Estimated by a model fitted to DFT

Calculations on the Co interstitial directly beside the Cr_i defect in silicon with estimated HSE06 yield an equilibrium binding energy at the valence band's top of -0.09 eV.
With ML-predicted HSE06, we obtain for the Ba-on-Sn substitution as a nearest neighbour of the Ti_Sn substitutional defect in litharge-type SnO an equilibrium binding energy at the valence band's top of 0.05 eV.
With ML-estimated HSE06, we obtain for one Cl atom in place of a host N atom with substitutional Ta on the B site as its nearest neighbour in h-BN (space group P63/mmc) a charge-conserving binding energy for Cl_N(0) + Ta_B(-2) → Cl_N–Ta_B(-2) of 3.29 eV.
With ML-estimated HSE06, we obtain for Cl on As's site next to N on As's site in zinc-blende GaAs (space group F-43m) a binding energy of the complex formed via Cl_As(+1) + N_As(0) → Cl_As–N_As(+1) of 0.26 eV.
Calculations on F at a site normally held by O immediately neighbouring the P-on-Hf substitution in m-HfO2 with estimated HSE06 yield a binding energy (positive if they attract) (between neutral defects) of 2.25 eV.
With ML-estimated HSE06, we obtain for As substituting for In and one Cr atom in an interstitial position side by side in crystalline InGaZnO4, with Ga and Zn ordered in rows a binding energy (positive if they attract) (Fermi level at the conduction band's bottom) of 1.03 eV.
With estimated HSE06, we obtain for one Mo atom in place of a host In atom directly beside W occupying one In site in bixbyite In2O3 an equilibrium binding energy at mid-gap of -2.19 eV.
With estimated HSE06, we obtain for the In_Al-Be_i pair in α-Al2O3 a binding energy (positive if they attract) (between neutral defects) of 0.71 eV.
Calculations on Sn at an Al site beside C replacing a N atom in wurtzite AlN with surrogate HSE06 yield a binding energy of the +1 complex of 0.63 eV.
With ML-predicted HSE06, we obtain for an As atom occupying an Al site paired with a Ti_Al substitution in rhombohedral LaAlO3 (space group R-3c) a pair binding energy at total charge +3 of -0.17 eV.
With surrogate HSE06, we obtain for P occupying one O site and O on the Zr sublattice on neighbouring sites in monoclinic ZrO2 a binding energy for O_Zr(0) + P_O(+1) → O_Zr–P_O(+1) of 4.14 eV.
With ML-HSE06, we obtain for Al on Hf's site next to Be on Zr's site in HfZrO4 (space group Pc) (an ordered alloy) a binding energy (positive if they attract) (between neutral defects) of 1.29 eV.
Calculations on a complex of In on the C site and a H interstitial in diamond (C) with surrogate HSE06 yield a binding energy with the Fermi level at mid-gap of 1.87 eV.
Calculations on an interstitial Na atom next to Ti substituting for Y in bixbyite Y2O3 with ML-HSE06 yield a binding energy (positive if they attract) (between neutral defects) of 1.18 eV.
With estimated HSE06, we obtain for Li occupying one Ga site next to W occupying one Ga site in wurtzite GaN (space group P63mc) a binding energy for E_F pinned at the valence band's top of 1.2 eV.
Calculations on a complex of Ta in place of one Ga atom and W replacing a Ga atom in β-Ga2O3 with ML-HSE06 yield an energy gain upon Ta_Ga(+2) + W_Ga(+1) → Ta_Ga–W_Ga(+3) of -0.61 eV.
Calculations on the Cl_Si-V_Si complex in 4H-SiC with estimated HSE06 yield a reaction energy gain for Cl_Si(+2) + v_Si(0) → Cl_Si–v_Si(+2) of 2.05 eV.
Calculations on a single Mo atom replacing Cu and Li at a site normally held by Cu on neighbouring sites in cuprite Cu2O with estimated HSE06 yield a neutral-state association energy of 0.05 eV.
Calculations on antimony on the beryllium site beside a Cl_O substitution in wurtzite BeO with ML-HSE06 yield an energy released by the reaction Cl_O(+1) + Sb_Be(+3) → Cl_O–Sb_Be(+4) of -1.83 eV.
Calculations on C on As's site next to Mg on B's site in zinc-blende BAs with ML-HSE06 yield a Fermi-level-dependent binding energy at the conduction band's bottom of 0.2 eV.
With ML-HSE06, we obtain for a complex of As at an In site and substitutional Cd on the In sublattice in zinc-blende InP (space group F-43m) a binding energy of the pair in charge state -1 of 0.1 eV.
With ML-HSE06, we obtain for Ba on Ge's site next to a vacancy of Ge in quartz-type GeO2 a fixed-charge binding energy (q = -4) of 0.44 eV.
With ML-estimated HSE06, we obtain for As substituting for Ge in the first coordination shell of H on the Ge sublattice in SiGe, ordered as zinc blende (the real alloy is random) a binding energy (positive if they attract) (between neutral defects) of 1.52 eV.
With surrogate HSE06, we obtain for the nearest-neighbour configuration of substitutional Ag on the Sr site and substitutional Sb on the Ti site in tetragonal SrTiO3 a pair binding energy for a Fermi level at the conduction band's bottom of 0.05 eV.
With ML-estimated HSE06, we obtain for Se at a site normally held by O directly beside Al on the Si sublattice in alpha-quartz SiO2 a binding energy for Al_Si(-1) + Se_O(0) → Al_Si–Se_O(-1) of 0.15 eV.
Calculations on a K atom occupying a Ga site paired with W in place of one Ga atom in In0.5Ga0.5As, with In and Ga in alternate (001) planes (the real alloy is mostly random) with estimated HSE06 yield a binding energy (positive if they attract) (K_Ga(-1) + W_Ga(+1) → K_Ga–W_Ga(0)) of 0.84 eV.
With estimated HSE06, we obtain for Na on Zn's site next to interstitial Li in zinc-blende ZnS a binding energy for Na_Zn(-1) + Li_i(+1) → Na_Zn–Li_i(0) of 0.68 eV.
With ML-estimated HSE06, we obtain for a Ni_i interstitial beside a Ti_Sn substitution in rutile SnO2 a reaction energy gain for Ti_Sn(0) + Ni_i(+2) → Ti_Sn–Ni_i(+2) of 0.44 eV.